Machine-learned estimates follow: all values approximate what the named method would give, and none is a calculation or measurement. Some random noise has been added.

The short answer is that the estimated HSE06 overall binding energy for the vacancy-dopant cluster AlB3V in germanium (remark: all defects neutral) is -0.02 eV.
If you need the pairwise binding energy for the first-neighbour pair formed by Cl at an interstitial site and the Ca-on-Si substitution in Si (Fd-3m) (remark: all defects neutral), estimated HSE06 gives 2.8 eV.
The estimated HSE06 number for the defect-defect binding energy of F on the Si sublattice with In occupying one Si site as its nearest neighbour in Si (remark: all defects neutral) is 2.2 eV.
Property: defect binding energy (pair and separate parts all uncharged, positive means bound); system: substitutional Ag on the Si site in the first coordination shell of the F_Ge substitutional defect in SiGe, ordered as zinc blende (the real alloy is random); estimated HSE06 value: about 2.4 eV.
The estimated HSE06 value of the pair binding strength (energy by which the neutral pair lies below its separate neutral constituents) for Ti on the Si sublattice paired with one Mn atom in an interstitial position at nearest-neighbour distance in Si (Fd-3m) is 1.3 eV.
The estimated HSE06 pair binding energy for a single Ta atom replacing Si in the first coordination shell of interstitial Au in SiGe, ordered as zinc blende (the real alloy is random) (remark: all defects neutral) is about 3.4 eV.
The estimated HSE06 functional places the pairing energy (isolated neutral defects minus neutral pair, positive if bound) for the nearest-neighbour configuration of a single O interstitial and As on a host lattice site in Ge (Fd-3m) at 0.58 eV.
